Properties predicted by machine learning for real and hypothetical materials

## Ge (001)–ZrNi$_2$Si$_2$ interface
ML-r2SCAN with HSE06 band edges results
remark: this method failed a lab check
electron Schottky barrier: 0.6 eV